Zr2Pd2C in #127
functional: ML-r²SCAN
reflectance (633 nm): 49.3 %

BGaAsP in #160
functional: ML-r²SCAN and r²SCAN+rVV10
reflectance below the gap: 0.271

YBO3(100) (Cmcm)/CdSe(110) (F-43m) interface
functional: ML-r²SCAN+rVV10 with HSE06 band edges
conduction offset (film less substrate): 3.65 eV

Ba2Os2In3 in #12
functional: ML-r²SCAN
elastic constant (C12): 40 GPa